ML-HSE06 gives Zn on Al's site in Al4SiO8 (space group C2/m) (remark: further charges may be stable) an E(1+/0) - E_VBM of 0.09 eV.

ML-HSE06 gives amorphous aluminum magnesium silicon oxide (Mg/(Al+Mg+Si) = 0.34, Si/(Al+Mg+Si) = 0.2) (remark: a learned potential made the glass) a predicted gap with tail states of 5.11 eV.

ML-r²SCAN with HSE06 band edges gives interstitial Mg in CaGe2O5 (space group P-1) (in the growth that favours it most) (remark: further charges may be stable) a defect formation energy E^f for a mid-gap Fermi level of 1.98 eV.

ML-r²SCAN+rVV10 gives C22H28MgSb2O10 (space group P-1, #2) a predicted E_gap of 3.43 eV.

ML-r²SCAN+rVV10 gives Cd2YSe2S (space group P-4m2, #115) a plasma energy ħω_p of 3.11 eV.

ML-r²SCAN+rVV10 predicts that a-Te-Si-Ge (28 at.% Si and 18 at.% Ge, balance Te) (remark: a learned potential made the glass) has a Young's modulus of 24.2 GPa.

ML-r2SCAN predicts that Ta11Si27Ge2Ir13 (100) (space group C222, #21) has an E_vac − EF of 4.65 eV.

ML-r2SCAN predicts that the Cr/amorphous HfSiO4 interface (remark: a learned potential made the glass; this method failed a lab check) has a gate electrode EWF of 4.20 eV.

ML-HSE06 gives AlCa2SbO6 (space group I4/m, #87) a predicted E_gap of 4.95 eV.

ML-r²SCAN+rVV10 with HSE06 band edges predicts that Cmcm LaRh(010) on P-421m BaTe3(101) (remark: this method failed a lab check) has an Ec − EF at the interface of 0.44 eV.

an ML model of a dielectric-dependent hybrid+SOC gives the β-Ga2O3/β-Al0.75In0.5Ga0.75O3 interface (substrate: β-Al0.5Ga1.5O3(001)) (remark: this method failed a lab check) an Ev(β-Ga2O3) - Ev(β-Al0.75In0.5Ga0.75O3) of -0.18 eV.

ML-HSE06 gives YLiTe2 (space group R-3m) a static dielectric constant κ of 19.5.

ML-r2SCAN predicts that Sn3SeS2 (space group C2/c) has a room-temperature resistivity of 74 micro-ohm cm.

ML-HSE06 gives the (100) surface of Sr4PbSe5 (space group I4) (from the bulk band edges) an ionisation energy of 4.98 eV.

ML-HSE06+SOC predicts that the In0.1875Al0.25Ga0.5625N/In0.3125Al0.4375Ga0.25N interface (substrate: GaN(0001)) (remark: this method failed a lab check) has an Ev(In0.1875Al0.25Ga0.5625N) - Ev(In0.3125Al0.4375Ga0.25N) of -0.06 eV.

ML-BEEF-vdW, on RPBE's structures predicts that IrGe3 (100) (space group Cmce, #64) has an E_ads(H) from BEEF-vdW of -0.10 eV.

ML-r²SCAN+rVV10 predicts that GdTlOS (space group P4/nmm, #129) has a predicted E_gap of 1.35 eV.

ML-r²SCAN+rVV10 predicts that a-Se-As-Si-Sb (15 at.% As, 9 at.% Si and 7 at.% Sb, balance Se) (remark: a learned potential made the glass) has a Young's modulus of 13.9 GPa.

ML-PBEsol+U predicts that Li2YIrO4 (space group P3121) has an ε∞ of 5.48.

ML-r²SCAN+U gives V3ZrRb3O8 (space group C2/m, #12) a predicted E_gap of 1.11 eV.

ML-r²SCAN+rVV10 predicts that SiO2(101) [P4_12_12] grown on orthorhombic RbO(013) (remark: this method failed a lab check) has an ideal work of separation (W_sep) of 1.07 J/m².

ML-r²SCAN+rVV10 with HSE06 band edges predicts that single-layer BiOBr contacted by graphite (remark: this method failed a lab check) has an Ec − EF at the interface of -0.17 eV.

ML-BEEF-vdW, on RPBE's structures gives the (0001) surface of Cu5Ge (space group P-62m) an E_ads(H) from BEEF-vdW of -0.21 eV.

ML-r2SCAN gives zinc germanium diphosphide (110) (space group I-42d, #122) a ΔE_H* (r2SCAN) of -0.29 eV.